ML-r2SCAN meta-GGA gives BaCu2P2 (P4/nmm) an interband ε2 (0.75 eV) of 23.0.
ML-r2SCAN meta-GGA predicts that tetragonal CdNb2Pd9 (P4/mmm) has an elastic constant (C11) of 267 GPa.
ML-r2SCAN+U gives orthorhombic V2GaTeIr2F13 (Amm2) a Young's modulus of 66 GPa.
ML-r2SCAN meta-GGA predicts that hexagonal Li3B6H12Se4Br (P63mc) has a largest longitudinal e of 0.11 C/m².
ML-r2SCAN+U+rVV10 gives LaV2BiI6Cl6 (P63mc) an electron density of states mass of 7.5 m_e.
ML-r2SCAN meta-GGA predicts that trigonal LaSiSmO5 (P3121) has a strongest infrared line's intensity of 1049 km/mol.
ML-r2SCAN meta-GGA predicts that orthorhombic PtGe2 (platinum digermanide) (Cmce) has a zero point energy of 25.1 meV/atom.
ML-r2SCAN meta-GGA gives Sc2B2Se3S3 (P21/m) (at 300 K) a median speed (heat carriers) of 2.45 km/s.
ML-r2SCAN meta-GGA gives monoclinic Gd2Lu2Ga2O9 (P21/m) a predicted gap slope with log volume of -3.51 eV.
ML-r2SCAN meta-GGA predicts that monoclinic Rb4Mg2SiGeS8 (P21) has an electron density of states mass of 0.96 m_e.
ML-r2SCAN meta-GGA gives orthorhombic La3NS3 (Pnma) an ionic permittivity of 13.8.
ML-r2SCAN meta-GGA gives SbPtInGa (F-43m) a unscreened plasma energy of free electrons of 5.97 eV.
ML-r2SCAN+rVV10 predicts that a neutral Al vacancy in AgHg2AlTe4 (I-42m) (Al-rich) has a unrelaxed formation energy of 3.50 eV.
ML-r2SCAN+U predicts that rhombohedral Ba3MgO4 (R-3) has a highest phonon frequency of 609 cm-1.
ML-r2SCAN+rVV10 gives Cr2Pd7F18 (P21/c) a lead of parallel spins over the best other order of -21 meV per magnetic atom.
ML-r2SCAN meta-GGA predicts that tetragonal ScAl3Cu4Au4 (P4mm) has a reflectance (650 nm) of 65.7 %.